Surrogate-model predictions

Formula & Theory & Remark & Work of separation [J/m²] \\
\hline
SrBi$_2$O$_4$(100) (C2/m)/GeO$_2$(100) (P4$_2$/mnm) junction & surrogate r²SCAN+rVV10 & - & 0.35 \\
Mg$_3$NF$_3$(100) (Pm$\bar{3}$m)/SnF$_3$(100) (Fm$\bar{3}$m) junction & surrogate r²SCAN+rVV10 & - & 0.77 \\
P-3m1 Ni2In3(01-11) on P63/mmc La(0001) & surrogate r²SCAN+rVV10 & - & 2.37 \\
P-43m Cu3TaS4(100) on Cmc21 Rb2S3(010) & surrogate r²SCAN+rVV10 & - & 0.94 \\
Co(111) (Fm$\bar{3}$m)/MnTe(10$\bar{1}$2) (P6$_3$/mmc) junction & surrogate r²SCAN+rVV10 & this method failed a lab check: work of separation & 1.72 \\
Ca(111) on Ni2B(101) (CuAl2 structure) & surrogate r²SCAN+rVV10 & this method has passed no lab check, and failed one on pairs that react & 2.89 \\
P63/mmc Sm(0001) on R-3m Bi2Te3(0001) & surrogate r²SCAN+rVV10 & this method failed a lab check: work of separation & 1.63 \\
Cr(110) in contact with La$_2$SiO$_5$(100) & surrogate r²SCAN+rVV10 & this method failed a lab check: a work of adhesion's change between two substrates & 1.41 \\